- Ag5LaBa2O6 (space group C2/m): ML-r²SCAN mh* 2.13 m0
- MnN (space group P63/mmc): ML-r2SCAN, quasi-harmonic to first order αV/3 at room temperature (r2SCAN) 9.6 ppm/K
- film of ScAs(100) on CdP2(010), coincidence cell 2: ML-r2SCAN+rVV10 with HSE06 band edges (remark: this method failed a lab check) Schottky barrier to the conduction band 1.41 eV
- ordered Mg0.5Cd0.5Te (space group R3m): ML-GW (G0W0@HSE06) predicted bandgap energy 2.82 eV
- stack of two MoIrTe4 monolayers: ML-r2SCAN+rVV10 (remark: this method failed a lab check) ideal work of separation 0.408 J/m²
- α-In2Se3 monolayer (tetrahedral In down)/Td-WTe2: ML-r2SCAN+rVV10 rigid work of separation 0.24 J/m²
- rubidium hexafluoroplumbate(IV) (space group P-3m1), F-on-Pb antisite (FPb): ML-DD-RSH-CAM (remark: further charges may be stable) (+1/0) charge transition level above the VBM 3.65 eV
- Zn2Mg5Se7 (space group P63/mcm): ML-DD-RSH-CAM with spin-orbit coupling predicted bandgap energy 3.01 eV
- β-Ga2O3/β-(Al0.75In0.25)2O3 heterojunction on β-Ga2O3(−201): an ML model of a dielectric-dependent hybrid with spin–orbit coupling (remark: this method failed a lab check) conduction-band offset (second layer minus the first layer) 1.01 eV
- Mg2Ge3O8 (space group C2/m), substitutional Li impurity at the Mg site (LiMg): ML-HSE (remark: further charges may be stable) (+1/0) charge transition level above the VBM 0.32 eV
- Ca3Au8Sn3 (space group C2/m): ML-r²SCAN compression modulus 79 GPa
- GdS2H (space group P21/m), S-on-H antisite (SH): ML-DD-RSH-CAM (remark: further charges may be stable) (+1/0) charge transition level above the VBM 1.58 eV
- AlNaSi2N4 (space group I-4): ML-r²SCAN electron effective mass 0.45 m0
- In5NaSe8 (space group F-43m): ML-r²SCAN mh* 1.66 m0
- Bi2MgO6(101) covered by Pt(111): ML-r2SCAN+rVV10 (remark: this method failed a lab check) work of separation W_sep 2.43 J/m²
- W2Mo2Gd2O15 (space group P-1): ML-HSE electronic dielectric constant 3.37
- amorphous Fe52B29Co19: ML-r²SCAN (remark: a learned potential made the glass) ΔEf -0.02 eV per atom
- InRb2AsSe (space group Pbcm): ML-r2SCAN+rVV10 predicted bandgap energy 1.26 eV
- GaHf (space group Cmcm), (001) surface plane: ML-GGA-PBEsol surface energy γ 2.06 J/m²
- AgInCr4Se8 (space group F-43m), (100) surface: ML-r2SCAN+rVV10 ionization energy 5.34 eV
- a-Ge13Sb65Se14Si8: ML-r2SCAN+D3 (remark: a learned potential made the glass) formation energy E_f 0.01 eV per atom
- a-Zr0.84Ti0.12La0.04O1.98: ML-r2SCAN+rVV10 (remark: a learned potential made the glass) ΔEf -3.64 eV per atom
- BeAgKCl4 (space group P21/m): ML-DD-RSH-CAM with spin-orbit coupling predicted bandgap energy 7.30 eV
- SiO2(001) [I-42d] covered by Ta3Al2C(110): ML-r2SCAN+rVV10 (remark: this method failed a lab check) work of separation W_sep 2.51 J/m²
- PdScPr2O5 (space group I4/mmm): ML-r²SCAN compression modulus 144 GPa
- Fe91P9 metallic glass: ML-r²SCAN (remark: a learned potential made the glass) ΔEf 0.01 eV per atom
- Mn2SnO6 (space group Pmma): ML-r²SCAN shear modulus G 119 GPa
- AsTiO4F (space group C2/m): ML-r²SCAN mh* 5.1 m0
- MoSi2N4 monolayer/Al(100): ML-r2SCAN+rVV10 rigid work of separation 0.30 J/m²
- Sr4LaNb6InO22 (space group Immm), La and Sr on each other's sites, charge: 0: ML-r²SCAN total energy change on exchanging the positions of two nearby atoms -0.03 eV
- Ti2IN (space group P63/mmc): an ML model of the bands' velocities (r2SCAN, with PBEsol's spin-orbit correction) plasma energy ħω_p (r2SCAN) 2.94 eV
- WTi2O7 (space group P21/c): ML-r2SCAN+rVV10 predicted bandgap energy 2.33 eV